Rough figures, taken from calculations and perturbed at random.

Within the approximate HSE06 approximation, the transition level above valence band (+2/0) for a Si-on-C antisite defect neighboring a native C interstitial in 4H-SiC (remark: Si_C–C_i(+2) has rearranged away from the named sites) takes the value 2.1 eV.
For a system consisting of In on Sn's site next to N on O's site in alpha-SnO (P4/nmm), the approximate r2SCAN transition level above valence band (0/-1) is about 0.80 eV.
Within the approximate r2SCAN approximation, the transition level above valence band (+2/-1) for C at the O position neighboring Ta at the Hf position in monoclinic HfO2 takes the value 2.0 eV.
The predicted transition level above valence band (-2/-4) for Ge on Zr's site next to Ge on Zr's site in monoclinic ZrO2 (P21/c), using approximate PBE0, is 4.76 eV.
